{"formula": "cubic KCl(100) grown on cubic BaO(100)", "xc": "ML-r2SCAN+rVV10 with HSE06 band edges", "valence offset (film less substrate) [eV]": -2.73}
{"formula": "P21/c Ba2Bi2O5(10-1) on P-31m CdAs2O6(10-11)", "xc": "ML-r2SCAN+rVV10 with HSE06 band edges", "valence offset (film less substrate) [eV]": 2.40}
{"formula": "scheelite-type ZrGeO₄(001) grown on trigonal AlPO₄(101̄0)", "xc": "ML-r2SCAN+rVV10 with HSE06 band edges", "valence offset (film less substrate) [eV]": 1.78}
{"formula": "orthorhombic CaTiO₃(010) grown on trigonal Nd₂O₂Se(0001)", "xc": "ML-r2SCAN+rVV10 with HSE06 band edges", "remark": "4f levels left out", "valence offset (film less substrate) [eV]": -1.90}
{"formula": "P-3m1 MgI2(01-11) on Ibam SiS2(010)", "xc": "ML-r2SCAN+rVV10 with HSE06 band edges", "valence offset (film less substrate) [eV]": 0.53}
{"formula": "hexagonal Na₃Sb(0001) grown on cubic C(111)", "xc": "ML-r2SCAN+rVV10 with HSE06 band edges", "valence offset (film less substrate) [eV]": 1.00}
{"formula": "rhombohedral ZnGeO₃(0001) grown on rhombohedral RbPrSe₂(101̄1), fit 2", "xc": "ML-r2SCAN+rVV10 with HSE06 band edges", "remark": "4f levels left out", "valence offset (film less substrate) [eV]": -2.02}
{"formula": "hexagonal CuScO₂(112̄2) grown on orthorhombic RuSb₂(110)", "xc": "ML-r2SCAN+rVV10 with HSE06 band edges", "valence offset (film less substrate) [eV]": -0.93}
{"formula": "hexagonal BN(0001) grown on orthorhombic Ag₂BaSnSe₄(001)", "xc": "ML-r2SCAN+rVV10 with HSE06 band edges", "valence offset (film less substrate) [eV]": -1.85}
{"formula": "cubic K₂SiF₆(110) grown on tetragonal Pb₂ZrTiO₆(110) [perovskite (100)]", "xc": "ML-r2SCAN+rVV10 with HSE06 band edges", "valence offset (film less substrate) [eV]": -4.76}
{"formula": "zinc-blende ZnTe(100) grown on trigonal Te(101̄0)", "xc": "ML-r2SCAN+rVV10 with HSE06 band edges", "valence offset (film less substrate) [eV]": 0.05}
{"formula": "tetragonal BaCu₂O₂(001) grown on cubic GaN(110)", "xc": "ML-r2SCAN+rVV10 with HSE06 band edges", "valence offset (film less substrate) [eV]": 0.29}
{"formula": "cubic TiPtGe(110) grown on cuprite Cu₂O(110), fit 2", "xc": "ML-r2SCAN+rVV10 with HSE06 band edges", "valence offset (film less substrate) [eV]": 0.87}
{"formula": "orthorhombic Sb₂S₃(101) grown on zinc-blende SiSn(110), fit 2", "xc": "ML-r2SCAN+rVV10 with HSE06 band edges", "valence offset (film less substrate) [eV]": -1.12}
{"formula": "rhombohedral Ba₂NF(0001) grown on cubic InP(111)A, fit 4", "xc": "ML-r2SCAN+rVV10 with HSE06 band edges", "valence offset (film less substrate) [eV]": 0.56}
{"formula": "trigonal MgAl₂C₂(101̄1) grown on perovskite LaRhO₃(100)", "xc": "ML-r2SCAN+rVV10 with HSE06 band edges", "valence offset (film less substrate) [eV]": 1.00}
{"formula": "F-43m BN(110) on Pnma CaTiO3(010)", "xc": "ML-r2SCAN+rVV10 with HSE06 band edges", "valence offset (film less substrate) [eV]": 1.16}
{"formula": "cubic PbSe(100) grown on 6H SiC(0001)B", "xc": "ML-r2SCAN+rVV10 with HSE06 band edges", "valence offset (film less substrate) [eV]": 1.23}
{"formula": "P-3m1 La2O3(01-11) on Pnnm RuSb2(010)", "xc": "ML-r2SCAN+rVV10 with HSE06 band edges", "valence offset (film less substrate) [eV]": -1.97}
{"formula": "cubic Na₂S(111) grown on tetragonal AgGaS₂(110)", "xc": "ML-r2SCAN+rVV10 with HSE06 band edges", "valence offset (film less substrate) [eV]": -0.27}
{"formula": "cubic Rb₂O(111) grown on wurtz-stannite Cu₂ZnSiS₄(010)", "xc": "ML-r2SCAN+rVV10 with HSE06 band edges", "valence offset (film less substrate) [eV]": 1.87}
{"formula": "α-CdP₂(100) grown on cubic K₂PdCl₆(111)", "xc": "ML-r2SCAN+rVV10 with HSE06 band edges", "valence offset (film less substrate) [eV]": 1.39}
{"formula": "cubic LuNiSb(110) grown on chalcopyrite AgAlTe₂(110)", "xc": "ML-r2SCAN+rVV10 with HSE06 band edges", "valence offset (film less substrate) [eV]": 1.12}
{"formula": "P-4m2 AlInAs2(100) [zincblende (110)] on P6322 BaAl2O4(0001)", "xc": "ML-r2SCAN+rVV10 with HSE06 band edges", "valence offset (film less substrate) [eV]": 3.18}
{"formula": "Pa-3 RuTe2(110) on P42/nmc HfO2(100)", "xc": "ML-r2SCAN+rVV10 with HSE06 band edges", "valence offset (film less substrate) [eV]": 2.42}
{"formula": "rhombohedral BaTiF₆(011̄2) grown on orthorhombic SrZrO₃(001)", "xc": "ML-r2SCAN+rVV10 with HSE06 band edges", "valence offset (film less substrate) [eV]": -3.17}
{"formula": "cubic C(110) grown on tetragonal SnO₂(100), fit 2", "xc": "ML-r2SCAN+rVV10 with HSE06 band edges", "valence offset (film less substrate) [eV]": 1.78}
{"formula": "monoclinic K₂PaF₇(201̄) grown on monoclinic Zn₂V₂O₇(110)", "xc": "ML-r2SCAN+rVV10 with HSE06 band edges", "valence offset (film less substrate) [eV]": -2.22}
{"formula": "cubic ZnS(110) grown on trigonal SrZn₂As₂(0001)", "xc": "ML-r2SCAN+rVV10 with HSE06 band edges", "valence offset (film less substrate) [eV]": -1.50}
{"formula": "cubic BaO(100) grown on tetragonal Cu₂HgSiTe₄(001)", "xc": "ML-r2SCAN+rVV10 with HSE06 band edges", "valence offset (film less substrate) [eV]": -1.35}
{"formula": "Fddd Sc2Se3(001) on R-3m TlBiS2(01-12)", "xc": "ML-r2SCAN+rVV10 with HSE06 band edges", "valence offset (film less substrate) [eV]": -0.09}
{"formula": "rock-salt MgO(100) grown on cubic Sc₂O₃(110)", "xc": "ML-r2SCAN+rVV10 with HSE06 band edges", "valence offset (film less substrate) [eV]": 0.06}